Task: estimate the ML-r2SCAN+rVV10 result for Tl(0001) on Sr-ended SrZrO3(101) (orthorhombic perovskite structure) (remark: this method failed a lab check).
Answer: interface separation energy 0.6 J m⁻²

Task: estimate the ML-r2SCAN+rVV10 result for Pd(001) on VB(101) (CrB structure) (remark: this method failed a lab check).
Answer: interface separation energy 4.4 J m⁻²

Task: estimate the ML-r2SCAN+rVV10 result for the Rh(111)/Zr-terminated orthorhombic perovskite-type CaZrO3(010) interface (remark: this method failed a lab check).
Answer: interface separation energy 1.7 J m⁻²

Q: What does ML-r2SCAN+rVV10 give for Pb(111) on ZrN(001) (rock salt structure) (remark: this method failed a lab check)?
A: The interface separation energy is 1.3 J m⁻².